# ML estimates for possibly hypothetical materials (not simulated directly)

ML-r2SCAN meta-GGA run on AlPd5Si (space group P4/mmm) finished: formation energy from the elements = -0.66 eV/atom